ML-r2SCAN+rVV10 gives Ge2 Li2 Mg1 Te4 [#166] an average electron effective mass of 0.28 m0.